A fitted model's guesses for materials that may not exist.

* Mg3AlN2 (No. 215): ML-r2SCAN DOS at the Fermi level 0.12 per eV per atom